As3BiGa4 (Amm2) by ML-r²SCAN+rVV10 -> vibrational free energy (298 K) -29 meV/atom
AlGaLa2 (Amm2) by ML-r²SCAN -> sunlight absorbed by an opaque piece 46 %